Within ML-r2SCANh, AuAlS2 (Pnma) is found to have a low-frequency dielectric constant of 9.0.
Al2(HPO3)3 (aluminum phosphite) (No. 176) was studied in ML-DFT (r2SCAN), where its low-frequency dielectric constant equals 4.80.
Lu8Ta7FeO28 (No. 71) was studied in ML-r2SCAN+U, with HSE06's ε∞, where its low-frequency dielectric constant equals 23.6.
FrRb3Na6Lu10O20 (P4/nmm) was studied in ML-r2SCAN and HSE06, where its low-frequency dielectric constant equals 12.1.
Within ML-hybrid DFT (HSE06), Sr11MgTa3WO22 (No. 8) is found to have a low-frequency dielectric constant of 22.7.
Within ML-r2SCAN and HSE06, C36H16F10O2 (P-1) is found to have a low-frequency dielectric constant of 3.84.
Within ML-r2SCANh, GdLuAcO3N (No. 62) is found to have a low-frequency dielectric constant of 37.6.
Within ML-DFT (r2SCAN), MnAsO4·H2O (No. 15) is found to have a low-frequency dielectric constant of 7.8.
CsCa3SiAs (P4/nmm) was studied in ML-DFT (r2SCAN), where its low-frequency dielectric constant equals 15.0.
Mg2InSbO6 (No. 14) was studied in ML-DFT (r2SCAN), where its low-frequency dielectric constant equals 15.9.
Al2ZnGe4N8 (No. 31) was studied in ML-DFT (r2SCAN), where its low-frequency dielectric constant equals 9.2.
Within ML-r2SCANh, KBaTiNbO6 (No. 160) is found to have a low-frequency dielectric constant of 59.6.
BeZnCd14S16 (No. 216) was studied in ML-r2SCAN and r2SCAN+rVV10, where its low-frequency dielectric constant equals 9.1.
Within ML-r2SCANh, BaTb2Al2Si4O15 (No. 227) is found to have a low-frequency dielectric constant of 12.0.
Within ML-DFT (r2SCAN), NaCa4(BO3)3 (No. 40) is found to have a low-frequency dielectric constant of 12.0.
Within ML-r2SCAN+U and HSE06, NiAs2O4 (No. 135) is found to have a low-frequency dielectric constant of 7.8.
Hf(CO3)2 (hafnium carbonate) (No. 205) was studied in ML-DFT (r2SCAN), where its low-frequency dielectric constant equals 9.6.
Ra6(GaP4O16)(PO4) (No. 120) was studied in ML-DFT (r2SCAN), where its low-frequency dielectric constant equals 10.3.
Within ML-r2SCAN+U+rVV10 and HSE06, CaY2VO6 (No. 1) is found to have a low-frequency dielectric constant of 16.7.
Within ML-DFT (r2SCAN), C16H23N3O6 (P1) is found to have a low-frequency dielectric constant of 3.94.
Within ML-DFT (r2SCAN), SnSc4O7 (Pmn21) is found to have a low-frequency dielectric constant of 23.6.
CsRbGeSe2S (No. 12) was studied in ML-r2SCAN and r2SCAN+rVV10, where its low-frequency dielectric constant equals 6.8.
Ba3Hf2O7 (I4/mmm) was studied in ML-r2SCANh, where its low-frequency dielectric constant equals 28.9.
Er2HfZnP2O11 (No. 31) was studied in ML-hybrid DFT (HSE06), where its low-frequency dielectric constant equals 11.7.
Within ML-DFT (r2SCAN), CaSeO4 (calcium selenate) (No. 180) is found to have a low-frequency dielectric constant of 6.6.
ErSb2O4Cl (P4/mmm) was studied in ML-DFT (r2SCAN), where its low-frequency dielectric constant equals 27.5.
Within ML-hybrid DFT (HSE06), K2AgRhF6 (No. 14) is found to have a low-frequency dielectric constant of 6.41.
Within ML-DFT (r2SCAN), AgNbWO6 (R3) is found to have a low-frequency dielectric constant of 46.1.
Within ML-DFT (r2SCAN), BaGa2O4 (barium gallate) (No. 9) is found to have a low-frequency dielectric constant of 10.6.
Cu2ZnSiS4 (I-42m) was studied in ML-DFT (r2SCAN), where its low-frequency dielectric constant equals 9.0.
Within ML-r2SCAN and r2SCAN+rVV10, Rb10AsP3Au2 (No. 14) is found to have a low-frequency dielectric constant of 11.9.
Cs2Mg16NiSe14S4 (No. 1) was studied in ML-DFT (r2SCAN), where its low-frequency dielectric constant equals 8.6.